Machine-learning estimates, not calculations

TaIr3(111) with a TiSe2(0001) overlayer by ML-estimated r²SCAN+rVV10 → work of separation 1.59 J/m²
Pm-3m PrCd(111) on Pnma NdGaO3(110) by ML-estimated r²SCAN+rVV10 (remark: this method failed a lab check: work of separation) → work of separation 1.99 J/m²
Fm-3m La(110) on P6/mmm TiB2(10-12) by ML-estimated r²SCAN+rVV10 → work of separation 3.3 J/m²
NiB(110) with a Gd2BiO2(101) overlayer by ML-estimated r²SCAN+rVV10 → work of separation 1.71 J/m²
Pd2B(110) with a Nb6C5(11-1) overlayer by ML-estimated r²SCAN+rVV10 → work of separation 3.1 J/m²
Mg(0001) with a Fe(111) overlayer by ML-estimated r²SCAN+rVV10 → work of separation 2.5 J/m²
Im-3m Ra(110) on I-42d CuAlS2(110) by ML-estimated r²SCAN+rVV10 (remark: this method failed a lab check: work of separation) → work of separation 0.97 J/m²
ScRh3(111) with an YPt3(100) overlayer by ML-estimated r²SCAN+rVV10 → work of separation 4.16 J/m²
Na3P(10-10) with a ThRh3(111) overlayer by ML-estimated r²SCAN+rVV10 (remark: this method failed a lab check: work of separation) → work of separation 1.43 J/m²
NaLuS2(0001) with a Pd3S(001) overlayer by ML-estimated r²SCAN+rVV10 (remark: this method failed a lab check: work of separation) → work of separation 1.12 J/m²
BiOCl(001) with a KMgF3(100) overlayer by ML-estimated r²SCAN+rVV10 → work of separation 0.39 J/m²
Zn(0001) on Bi2O3(−101) (bismite structure) by ML-estimated r²SCAN+rVV10 (remark: this method failed a lab check: a work of adhesion's change between two substrates) → work of separation 0.66 J/m²
Hf(0001) on KTaO3(110) (cubic perovskite type) by ML-estimated r²SCAN+rVV10 (remark: this method failed a lab check: a work of adhesion's change between two substrates) → work of separation 2.29 J/m²
Zr2N2S(0001) with a SnSe(100) [Pnma] overlayer by ML-estimated r²SCAN+rVV10 → work of separation 0.55 J/m²
Ca2SiO4(100) with a monoclinic HfO2(10-1) overlayer by ML-estimated r²SCAN+rVV10 → work of separation 2.12 J/m²
Fm-3m Ni(110) on I41/amd ScVO4(100) by ML-estimated r²SCAN+rVV10 (remark: this method failed a lab check: work of separation) → work of separation 1.32 J/m²